Formula  Symmetry  System  Method  Remark  Result
amorphous Hf51Al38Si11 oxide  -  -  ML-r2SCAN with HSE06's shift  a learned potential made the glass; this method failed a lab check  estimated E_Tauc 5.78 eV
ZrVSi on BAs(001)  -  -  ML-r2SCAN with HSE06 band edges  this method failed a lab check  n-type SBH 1.12 eV
YHSeS  Pbcn, No. 60  calculated at 300 K  ML-DFT-r2SCAN  -  isotopically pure lattice thermal conductivity 2.97 W/m-K
film of Ca on InAlAs2 (001)  -  -  ML-DFT-r2SCAN  -  γ_int -3.00 J m⁻²
Cu(111) on PbF2(111) (fluorite structure)  -  -  ML-r2SCAN+rVV10 with HSE06 band edges  -  n-type SBH 2.34 eV
Sr5Pd5Pt4  P2, No. 3  -  ML-DFT-r2SCAN  -  incompressibility 87 GPa
CoRhBi  Cmcm, No. 63  Rh diffusion via vacancies, path: the easiest  ML-r2SCAN on a learned potential's paths  -  migration energy ΔE_m 1.42 eV
amorphous Ge24Ga22Se54  -  -  ML-DFT-r2SCAN  a learned potential made the glass  static dielectric constant 15.8
Li3NbSe2O2  Pccm, No. 49  -  ML-r2SCAN+rVV10  -  hole effective mass m_p* 1.19 mₑ
CsCdMnCl6  C2, No. 5  -  ML-r2SCAN+U+rVV10  -  m_e* 10.1 mₑ
In0.75Al0.25P/Al0.1875Ga0.8125As on AlSb(001)  -  -  ML-HSE06 with spin–orbit coupling  this method failed a lab check  E_c(second layer) - E_c(first layer) -0.37 eV
Mg2Ga2SnF12  Pm, No. 6  interstitial Sn (Sn_i)  ML-r2SCAN+rVV10 with HSE06 band edges  further charges may be stable  E(0/−) - E_VBM 4.14 eV